# Predictions of a model fitted to DFT for possibly hypothetical materials

With ML-r²SCAN+rVV10 with HSE06 band edges, we obtain for the LaOF(100)/rhombohedral Ga2O3(01-12) heterojunction a VBO (LaOF relative to Ga2O3) of 0.4 eV.